compound & space group & functional & total (electronic + ionic) dielectric constant \\
\hline
GeTe2F12 & Pnnm & ML-DFT-r2SCAN & 6.6 \\
Zr3ScCdGa3C24 & P63mc & ML-DFT-r2SCAN & 11.2 \\
CSi5O12 & C2 & ML-DFT-r2SCAN & 4.17 \\
Cu2Ge2Se3S & Pmn21 & ML-HSEsol & 12.4 \\
Sr3Cr(SnO3)3 & R-3 & ML-r2SCAN+U and HSE06 & 16.6 \\
Ba3Al(BO3)3 & R-3 & ML-DFT-r2SCAN & 10.1 \\
H24C29N8O11 & C2/m & ML-DFT-HSE06 & 4.47 \\
K3Ta3O6(AcO3)2 & P-62m & ML-DFT-r2SCAN & 33.7 \\
Ca2MnPO6 & P21/m & ML-r2SCAN+U and HSE06 & 16.2 \\
H23C16S2N3 & I23 & ML-r2SCAN and r2SCAN+rVV10 & 3.77 \\
Mg2CaMoO6 & Fm-3m & ML-DFT-r2SCAN & 41.4 \\
Ho3HfNb5O16 & P21/c & ML-DFT-r2SCAN & 24.4 \\
AgWO3F & P21/m & ML-DFT-r2SCAN & 14.6 \\
SrH4As2O6 & P-1 & ML-r2SCAN and r2SCAN+rVV10 & 6.46 \\
Ga3ScN4 & Cm & ML-B3LYP & 10.6 \\
Cs4MgIn3Cl3F12 & P-42m & ML-r2SCAN+rVV10 and HSE06 & 7.0 \\
BaTaAsSe3O3 & P1 & ML-DFT-r2SCAN & 14.1 \\
KNa3Cd4F12 & Im-3 & ML-DFT-r2SCAN & 8.9 \\
Nd2AuPSe5 & Pnna & ML-r2SCAN+rVV10 & 16.7 \\
Zr2FePtBi2 & P1 & ML-DFT-r2SCAN & 31.1 \\
Hf2Mn3NiO8 & P21 & ML-r2SCAN+U and HSE06 & 17.3 \\
Li4Fe3Co3Ag2O12 & Pc & ML-r2SCAN+U and HSE06 & 12.7 \\
SrV6O11 & Cc & ML-r2SCAN+U and HSE06 & 26.6 \\
LiV3O4 & P4122 & ML-r2SCAN+U and HSE06 & 15.4 \\
LaTiO3 & P-3m1 & ML-DFT-r2SCAN & 37.1 \\
Ca4PaVO9 & P-3c1 & ML-DFT-r2SCAN & 26.7 \\
Rb3LiCe2S6 & C2/m & ML-r2SCAN and HSE06 & 14.7 \\
BaCu2Si2Bi2O9 & P1 & ML-DFT-r2SCAN & 17.8 \\
CuHg3Mo3WO16 & Pnma & ML-r2SCAN+U, with HSE06's ε∞ & 11.0 \\
CsCrO3Cl & P21/c & ML-DFT-r2SCAN & 5.33 \\
KNaLiAs & Pmn21 & ML-DFT-r2SCAN & 11.9 \\
LiNb6AgPb4O20 & I4/mmm & ML-r2SCAN+U and HSE06 & 182 \\